compound	method	remark	electron injection barrier [eV]
monolayer BiOCl on TaN(100)	ML-r2SCAN+rVV10 with HSE06 band edges	this method failed a lab check	-0.64
1L HfS₂ on a Sn(101) electrode	ML-r2SCAN+rVV10 with HSE06 band edges	this method failed a lab check	0.28